Machine-learning estimates, not calculations

crystal; space group; case; theory; remark; double acceptor level (-/2-) above Ev [eV]
diamond-cubic Ge; #227; defect pair of Zn at a substitutional site and Sn at a substitutional site; estimated DFT-HSE06; shallow levels aren't counted; 0.18